Machine-learning estimates for real and hypothetical materials:

Calculations on the tetragonal Ag2BaGeS4(001)/cubic CsCl(110) interface with ML-r2SCAN+rVV10 (remark: this method failed a lab check) yield a work of separation of 0.3 J/m².